Please note that all values here are machine-learned estimates of the indicated method's results, not actual calculations or measurements. Some random noise has been added.

In the case of the H–Na complex (H_i–Na_i) in tetragonal STO, the binding energy (neutral defects, positive if bound) from ML-hybrid DFT (HSE06) is about 0.98 eV.
According to ML-hybrid DFT (HSE06), the interstitial trapping energy for the Hf interstitial attached to a monovacancy with three Mg substituted in its first shell in diamond cubic Si (Fd-3m) (remark: all defects neutral) equals 2.2 eV.
The ML-hybrid DFT (HSE06) number for the neutral-interstitial binding energy of the defect in diamond cubic Si made by adding an extra N atom between lattice sites to a vacancy whose nearest neighbours include three Al is 4.96 eV.
The film-substrate work of separation (including relaxation, with the impurity remaining on the surface where it is more stable) for CuAu(101) bonded to tetragonal zirconia-type ZrO<sub>2</sub>(001) with an amount of H equivalent to 0.80 ML in between (remark: not checked against measurements), according to ML-DFT (r2SCAN), is 0.2 J/m^2.
As for a Sn atom occupying a Hf lattice site paired with a Fe interstitial in HfO2 (Pca2_1), the E_bind for neutral pair from neutral constituents (energy cost of separating the pair) with ML-hybrid DFT (HSE06) comes out at about 0.9 eV.
Based on ML-r²SCAN+rVV10, the relaxed work of adhesion for Sr-terminated SrMoO<sub>3</sub>(001) covered first with 6.4 O atoms per square nanometre and then with In(101) (remark: this method has passed no lab check, and failed one on pairs that react) is estimated at 1.5 J/m^2.
For Sn(100) deposited over 1.08 ML of B on LaOBr(001) (remark: this method failed a lab check: a work of adhesion's change between two substrates), the ML-r²SCAN+rVV10 interfacial work of separation (both surfaces relaxed, impurity retained by the one that binds it more strongly) is 0.46 J/m^2.
